CdCs$_6$F$_{32}$V$_2$W$_3$ [Pnma] by ML-r2SCAN+U+rVV10 → estimated band gap 1.8 eV
ordered Ba$_{0.5}$Ca$_{0.5}$S [P4/n] by ML-r²SCAN → estimated band gap 2.7 eV
NiV [Cmcm] by ML-r2SCAN+rVV10 → estimated band gap 0.0 eV
CaO$_{16}$Ta$_6$ [Pmm2] by ML-r²SCAN → estimated band gap 3.0 eV
Ag$_3$S$_4$Sb [Pmn2$_1$] by ML-r²SCAN → estimated band gap 0.5 eV
BiCuIn$_2$O$_5$ [C2/m] by ML-r²SCAN → estimated band gap 0.9 eV
Au$_2$Cd$_3$In$_2$Rh$_2$ [Cmmm] by ML-GGA-PBEsol → estimated band gap 0.0 eV
CIrMnTi [P4/nmm] by ML-GGA-PBEsol → estimated band gap 0.0 eV
GeRb [I4$_1$/acd] by ML-r²SCAN → estimated band gap 1.3 eV
PbSnI4 [C2/m] by ML-r2SCAN+rVV10 → estimated band gap 2.1 eV
CoMnSc [Imma] by ML-r²SCAN → estimated band gap 0.0 eV
GaSnTeY [P2$_1$] by ML-r2SCAN+rVV10 → estimated band gap 0.0 eV